Surrogate-model predictions for possibly hypothetical materials:

YAP (yttrium orthoaluminate), N_O defect by ML-HSE (remark: further charges may be stable) → (0/+) level relative to the valence band maximum 1.60 eV